Machine-learning estimates, not calculations

Fm-3m Ir(111) on P4mm BaTiO3(100) by ML-predicted r2SCAN+rVV10 (remark: this method failed a lab check: work of separation) => interfacial work of separation 1.6 J m⁻²
P-3m1 Ag2BaS2(0001) on Pnma Sb2S3(100) by ML-predicted r2SCAN+rVV10 => interfacial work of separation 0.4 J m⁻²
CuZn (110) deposited on HfGeO4 (001) by ML-predicted r2SCAN+rVV10 (remark: this method failed a lab check: a work of adhesion's change between two substrates) => interfacial work of separation 0.6 J m⁻²
Pm-3m ThRh3(110) on P63/mmc MoSe2(0001) by ML-predicted r2SCAN+rVV10 (remark: this method failed a lab check: work of separation) => interfacial work of separation 1.6 J m⁻²